Q: What does ML-r2SCAN+rVV10 give for rhombohedral Tl2SiTeP2Se2 (R3m, no. 160)?
A: The electron density of states mass is 0.6 m_e.

Task: estimate the ML-r2SCAN+rVV10 result for InSc$_{3}$S$_{4}$ (Cmmm, no. 65).
Answer: cohesive energy 5.3 eV/atom

Task: estimate the ML-DFT-r2SCAN result for C$_{5}$H$_{5}$O$_{4}$Cl (P-1, no. 2).
Answer: r2SCAN gap without the coupling 3.5 eV

Task: estimate the ML-r2SCAN+U and HSE06 result for V$_{2}$Zn$_{2}$O$_{7}$ (C2/m, no. 12).
Answer: ionic permittivity 20

Task: estimate the ML-DFT-r2SCAN result for Mg$_{4}$As$_{2}$O (I4/mmm, no. 139).
Answer: hole density of states mass 1.9 m_e

Q: What does ML-DFT-r2SCAN give for InAg$_{4}$Sc (F-43m, no. 216)?
A: The mean sound speed is 2.4 km/s.

Task: estimate the ML-DFT-r2SCAN result for SrAl$_{2}$Zn$_{3}$As$_{2}$Au$_{2}$ (P31m, no. 157).
Answer: vibrational free energy (1000 K) -460 meV/atom

Q: What does ML-r2SCAN with HSE06 band edges give for C on P's site in AlSiP3 (Pnma) (in the growth that favours it most) (remark: further charges may be stable)?
A: The formation energy with Fermi level at valence band top (charge -1) is 2.3 eV.